* P4S7 [P21/c], (100) surface: ML-r2SCAN+rVV10 VBM depth below vacuum 6.44 eV